crystal	space group	case	method	antisite pair formation energy (nearby sites) [eV]
Th3Ag3Ga8	Immm	Ag and Ga on each other's sites, charge: 0	ML-r²SCAN	0.15